BaMo/a-Al2O3 interface, with 7 interfacial O atoms per nm² by ML-r2SCAN meta-GGA (remark: a learned potential made the glass) -> work of adhesion W_ad for rigid separation 2.07 J/m²
Sn20H26O16Zn2 [P-1], (001) surface, from the bulk band edges by ML-HSE06 hybrid DFT -> ionization energy 5.26 eV
Cu2BeGeS4 [I-42m], (001) surface, from the bulk band edges by ML-HSE06 hybrid DFT -> ionization energy 5.01 eV
Sr2ScAl8Cl9O10 [C2] by ML-r²SCAN+U -> effective hole mass 13.4 m₀